Estimates, from a fitted model

For each compound: ML-estimated volume per atom [Å^3]; ML-estimated bulk modulus [GPa]; ML-estimated CTE [×10⁻⁶ K⁻¹]; ML-estimated Debye temperature θ_D [K]
PbPdLi2: 16.66, 62, 24, 210
RuH4Ag6SO2F3 (P-1, no. 2): 12.92, 52, 22, 190
BeKAs3O9 (P2_12_12_1, no. 19): 14.05, 44, 12, 383
CoSb0.04As0.96 (Pnma, no. 62): 13.64, 150, 12, 396
FeHfEuO6: 12.29, 140, 6.2, 401
Ca2MgTeO6: 11.65, 140, 10, 578
Ni5S4I2O12: 14.81, 44, 15, 321
Na7SrGd2B15O30 (R32): 12.01, 54, 15, 438